Properties predicted by machine learning for possibly hypothetical materials (not simulated directly):

We ran ML-r²SCAN on monoclinic PdP4 (C2, No. 5) and found that its mean linear thermal expansion at 300 K is 7 ppm/K. We ran ML-r²SCAN, quasi-harmonic to first order on orthorhombic InZn2TiHf (Fmm2, No. 42) and found that its mean linear thermal expansion at 300 K by r2SCAN is 12 10⁻⁶/K. When monoclinic GaHF4 (P2_1/m, No. 11) is calculated with ML-r²SCAN, quasi-harmonic to first order, the mean linear thermal expansion at 300 K by r2SCAN is 20 10⁻⁶/K. When trigonal Ba2Ti4GePbO12 (P-3m1, No. 164) is calculated with ML-r²SCAN, quasi-harmonic to first order, the mean linear thermal expansion at 300 K by r2SCAN is 9 10⁻⁶/K. We ran ML-r²SCAN+rVV10, quasi-harmonic to first order on Ca6YCu3Au8 (Pm-3m) and found that its mean linear thermal expansion at 300 K by r2SCAN is 18 10⁻⁶/K. When orthorhombic HfGe (Pnma, No. 62) is calculated with ML-r²SCAN, quasi-harmonic to first order, the mean linear thermal expansion at 300 K by r2SCAN is 9 10⁻⁶/K. When orthorhombic Ti2GeSi (Pmn2_1, No. 31) is calculated with ML-r²SCAN, quasi-harmonic to first order, the mean linear thermal expansion at 300 K by r2SCAN is 9 10⁻⁶/K. We ran ML-r²SCAN, quasi-harmonic to first order on trigonal Pd2Ni3ZnZr6 (P-3m1, No. 164) and found that its mean linear thermal expansion at 300 K by r2SCAN is 10 10⁻⁶/K. When hexagonal SnZrIr2 (P6_3/mmc, No. 194) is calculated with ML-r²SCAN, quasi-harmonic to first order, the mean linear thermal expansion at 300 K by r2SCAN is 8 10⁻⁶/K. We ran ML-r²SCAN, quasi-harmonic to first order on hexagonal MgPd (P6_3/mmc, No. 194) and found that its mean linear thermal expansion at 300 K by r2SCAN is 15 10⁻⁶/K. We ran ML-r²SCAN on monoclinic InAlScCa3Sb4As (Pc, No. 7) and found that its mean linear thermal expansion at 300 K is 13 ppm/K. We ran ML-r²SCAN, quasi-harmonic to first order on hexagonal Ga4Zn6Sr (P-6m2, No. 187) and found that its mean linear thermal expansion at 300 K by r2SCAN is 21 10⁻⁶/K. We ran ML-r²SCAN on Fe3TcRuPt3 (Fm-3m) and found that its mean linear thermal expansion at 300 K is 9 ppm/K. We ran ML-r²SCAN on rhombohedral SnInTa5C3 (R-3m, No. 166) and found that its mean linear thermal expansion at 300 K is 7 ppm/K. We ran ML-r²SCAN, quasi-harmonic to first order on rhombohedral AlLaGe3 (R3m, No. 160) and found that its mean linear thermal expansion at 300 K by r2SCAN is 12 10⁻⁶/K. We ran ML-r²SCAN on hexagonal InSrGe4N7 (P6_3mc, No. 186) and found that its mean linear thermal expansion at 300 K is 5 ppm/K. When orthorhombic Mo3O7F2 (Amm2, No. 38) is calculated with ML-r²SCAN, quasi-harmonic to first order, the mean linear thermal expansion at 300 K by r2SCAN is 5 10⁻⁶/K. We ran ML-r²SCAN, quasi-harmonic to first order on rhombohedral Ba3O2 (R-3m, No. 166) and found that its mean linear thermal expansion at 300 K by r2SCAN is 17 10⁻⁶/K. We ran ML-r²SCAN+U on monoclinic MoGaO4 (P2_1/c, No. 14) and found that its mean linear thermal expansion at 300 K is 6 ppm/K. When B2 IrZr is calculated with ML-r²SCAN, the mean linear thermal expansion at 300 K is 10 ppm/K. We ran ML-r²SCAN+U on trigonal V2Ga4O9 (P-3c1, No. 165) and found that its mean linear thermal expansion at 300 K is 7 ppm/K. When monoclinic Zn4Lu4Te9Se (C2, No. 5) is calculated with ML-r²SCAN, the mean linear thermal expansion at 300 K is 10 ppm/K. When hexagonal Th3RhTe2 (P-62m, No. 189) is calculated with ML-r²SCAN, the mean linear thermal expansion at 300 K is 10 ppm/K. We ran ML-r²SCAN on Ca6GaSb5 (P63/mcm) and found that its mean linear thermal expansion at 300 K is 16 ppm/K. When tetragonal Pt5AgInKSe10 (I-42d, No. 122) is calculated with ML-r²SCAN, the mean linear thermal expansion at 300 K is 9 ppm/K. When Cu2GeO4 (I-4) is calculated with ML-r²SCAN, quasi-harmonic to first order, the mean linear thermal expansion at 300 K by r2SCAN is 7 10⁻⁶/K. When cubic MgNaP (P-43m, No. 215) is calculated with ML-r²SCAN, quasi-harmonic to first order, the mean linear thermal expansion at 300 K by r2SCAN is 21 10⁻⁶/K. We ran ML-r²SCAN, quasi-harmonic to first order on orthorhombic Ba15CaO16 (Cmmm, No. 65) and found that its mean linear thermal expansion at 300 K by r2SCAN is 16 10⁻⁶/K. We ran ML-r²SCAN on monoclinic YScO3 (C2/c, No. 15) and found that its mean linear thermal expansion at 300 K is 7 ppm/K. When Mg3SnSb2Te (F-43m) is calculated with ML-r²SCAN+rVV10, the mean linear thermal expansion at 300 K is 5 ppm/K. We ran ML-r²SCAN on cubic tantalum monophosphide (TaP) (Fm-3m, No. 225) and found that its mean linear thermal expansion at 300 K is 8 ppm/K. When orthorhombic ZnCuPd3 (Cmcm, No. 63) is calculated with ML-r²SCAN, quasi-harmonic to first order, the mean linear thermal expansion at 300 K by r2SCAN is 14 10⁻⁶/K.